- Mg6Rh2Au (space group P-3m1): ML-DFT (r2SCAN) bulk modulus under hydrostatic loading 81 GPa
- Li2TlAlO4 (space group C2/c): ML-DFT (r2SCAN) cohesive energy E_c 4.60 eV atom⁻¹
- Ba6Mn2Co14Sn3Au9 (space group I-4): ML-DFT (r2SCAN) cohesive energy E_c 3.82 eV atom⁻¹
- Nb4N (space group P2/m): ML-DFT (r2SCAN) total magnetic moment per atom 0.000 μB/atom
- YGe4Au (space group P-62m): ML-DFT (r2SCAN) α_s (opaque sample) 34.2 %
- Mg3Fe20Cu (space group P4/mmm): ML-DFT (r2SCAN) average interband ε₂ between 800 and 2500 nm 35.1
- K3AlS3 (space group C2/m): ML-r2SCAN+rVV10 formation energy per atom including spin-orbit coupling -1.50 eV atom⁻¹
- MgPd3Sn (space group C2/c): ML-DFT (r2SCAN) LSPR quality factor −ε′/ε″ (λ = 633 nm) 0.83